Calculated results with some random noise added

wurtzite aluminum nitride, As-on-N substitution
functional: approximate HSE
remark: As_N can rearrange into a lower defect; at or just beyond a band edge in HSE06
transition level above valence band (0/-1): 5.23 eV

3C-SiC in F-43m, O on C's site next to P on Si's site
functional: approximate HSE
transition level above valence band (+2/+1): 1.07 eV